According to ML-r²SCAN, the (01$\bar{1}$5) face of PdAg [R$\bar{3}$m] has a workfunction of 4.7 eV.
According to ML-r²SCAN, the (20-1) surface of Ni2Pd3Pt2 [C2/m] has a workfunction of 4.8 eV.